{"formula": "triclinic MgScAlSeS₃", "sg": "P1, No. 1", "xc": "ML-r²SCAN", "maximum ωLO(Γ) [cm⁻¹]": 488}
{"formula": "trigonal Sc₂CuAgSn₂", "sg": "P3m1, No. 156", "xc": "ML-r²SCAN", "spectral reflectance R(λ) at 633 nm [%]": 56}
{"formula": "interface between scandium trialuminide (111) and molybdenum dioxide (100)", "xc": "ML-r2SCAN+rVV10", "vertical distance across the interface [Å]": 1.3}
{"formula": "cubic copper(I) bromide (100)/tetragonal bismuth oxybromide (001) heterojunction", "xc": "ML-r2SCAN+rVV10 with HSE06 band edges", "CBO (film relative to the substrate) [eV]": 1.8}
{"formula": "BaSrPt4Ge2", "sg": "P-6m2", "xc": "ML-r²SCAN", "ρ0λ along the best axis [×10⁻¹⁶ Ω m²]": 9}
{"formula": "monoclinic CdZn₂Te₃", "sg": "Cc, No. 9", "xc": "ML-r2SCAN+rVV10 and r2SCAN", "largest effective e31 of a substrate-clamped film [C/m2]": 0.04}
{"formula": "CaMgZrF8", "sg": "I-4", "xc": "ML-HSE", "magnetic moment [μ_B/atom]": 0.00}
{"formula": "tetragonal Ca₅PbB₂N₄", "sg": "I4/mmm, No. 139", "xc": "ML-r2SCAN+rVV10", "atomic volume [Å³ per atom]": 17}
{"formula": "rhombohedral Ti₂AuRh₄", "sg": "R-3m, No. 166", "xc": "ML-r²SCAN", "Fermi-level density of states [per eV per atom]": 0.56}
{"formula": "triclinic C₄H₁₀BaN₂O₅", "sg": "P-1, No. 2", "xc": "ML-r2SCAN with spin–orbit coupling", "spin-splitting parameter α of the valence band [eV Å]": 0.000}
{"formula": "Ca3As3N7", "sg": "P2/c", "case": "at 300 K", "xc": "ML-r²SCAN", "% of heat-carrying phonon scattering from 4ph processes": 22}
{"formula": "tetragonal ScMo₂Si₂", "sg": "P4/mbm, No. 127", "xc": "ML-r²SCAN", "Pugh's ratio B/G": 1.6}
{"formula": "Hf14AlSi", "sg": "Amm2", "xc": "ML-r²SCAN", "spectral reflectance R(λ) at 633 nm [%]": 57}
{"formula": "Cs2UO2Br4", "sg": "C2/m", "xc": "ML-r2SCAN+rVV10", "elastic stiffness C11 [GPa]": 22}
{"formula": "rhombohedral Gd₂Ru₃Al", "sg": "R-3m, No. 166", "xc": "ML-r²SCAN", "interband ε2 at 5 eV": 7.7}
{"formula": "orthorhombic TcCo₂In₈", "sg": "Cmmm, No. 65", "xc": "ML-r²SCAN", "spectral reflectance R(λ) at 550 nm [%]": 52}
{"formula": "hexagonal YGaSeTe", "sg": "P-6m2, No. 187", "xc": "ML-r2SCAN+rVV10 and r2SCAN", "maximum piezoelectric energy-harvesting figure of merit (FOM) [GPa]": 0.4}
{"formula": "(101) tetragonal Pu₄GeTe₃ surface", "sg": "I4/mmm, No. 139", "xc": "ML-r²SCAN", "mean in-plane tensile surface stress [N/m]": 0.3}
{"formula": "tetragonal La₉TlIn₄Cu₂Te₂₂", "sg": "P-42m, No. 111", "xc": "ML-r²SCAN", "r2SCAN band gap without spin-orbit coupling [eV]": 0.9}
{"formula": "tetragonal Y₅NiSn₂", "sg": "I4/mcm, No. 140", "xc": "ML-r²SCAN", "predicted Eg (with SOC) [eV]": 0.0}
{"formula": "rhombohedral Ca₂CoIr", "sg": "R3m, No. 160", "xc": "ML-r²SCAN", "lowest Drude plasma frequency [eV]": 1.6}
{"formula": "tetragonal dimolybdenum nitride (001) grown on tetragonal AlGaAs₂(100) [zincblende (110)]", "xc": "ML-r2SCAN+rVV10", "interface dipole (ID) [eV]": -1.0}
{"formula": "La3Mg7Al4", "sg": "C2/m", "xc": "ML-r²SCAN", "Fermi-level DOS including spin-orbit effects [per eV per atom]": 0.39}
{"formula": "orthorhombic ZrAu₂Sb₂", "sg": "Immm, No. 71", "xc": "ML-r2SCAN+rVV10", "visible transmittance T_vis at a film thickness of 10 nm [%]": 18}
{"formula": "tetragonal Mg₄ZnS₅", "sg": "I-4m2, No. 119", "xc": "ML-r2SCAN+rVV10 and r2SCAN", "highest LO frequency of the IR-active modes [cm⁻¹]": 437}
{"formula": "hexagonal Nb₄WSiC₂", "sg": "P-6m2, No. 187", "xc": "ML-r²SCAN", "interband ε2 at 5 eV": 12}
{"formula": "Zr3Al4Si8B6Rh12", "sg": "R32", "xc": "ML-r²SCAN", "real part ε1 of the complex permittivity for 633 nm light": 12}
{"formula": "ScPdGa2", "sg": "Cmcm", "xc": "ML-r²SCAN", "transverse wave speed cT [km/s]": 2.8}
{"formula": "trigonal Ca₃Nb₂S₈", "sg": "P-3m1, No. 164", "xc": "ML-r2SCAN shifted to the HSE06 gap", "long-wavelength refractive index": 2.5}
{"formula": "Mn5Si3-type pentatitanium trisilicide (10-10) contact to tetragonal palladium(II) selenide (100)", "xc": "ML-r2SCAN+rVV10 with HSE06 band edges", "remark": "this method failed a lab check", "Schottky barrier Φp [eV]": 0.7}
{"formula": "tetragonal CuHg₂InS₄", "sg": "I-4, No. 82", "xc": "ML-r²SCAN", "spin-wave bandwidth [meV]": 82}
{"formula": "triclinic Al₇CrW₁₂O₄₈", "sg": "P1, No. 1", "xc": "ML-r²SCAN", "max. atomic moment [μ_B]": 2.3}